These calculated values have been blurred a little, so none is exact

monoclinic ZrO2 in P21/c, C on O's site next to Si on Zr's site by approximate HSE06 -> transition level above valence band (+2/-2) 3.35 eV
polar orthorhombic HfO2 in Pca2_1, #29, Ta–Zr complex (Ta_{Hf}–Zr_{Hf}) by approximate HSE06 (remark: some electrons of Ta_Hf–Zr_Hf(-4) may be the host's own) -> transition level above valence band (-3/-4) 5.36 eV
monoclinic Ga2O3, S–Zr complex (S_{O}–Zr_{Ga}) by approximate HSE06 -> transition level above valence band (+3/+1) 1.61 eV
ordered Hf0.5Zr0.5O2 in Pc, #7, La–W complex (La_{Zr}–W_{Hf}), compositionally ordered alloy by approximate HSE06 -> transition level above valence band (0/-1) 3.74 eV
4H-SiC, Mg–P complex (Mg_{Si}–P_{Si}) by approximate HSE06 -> transition level above valence band (+1/0) 0.27 eV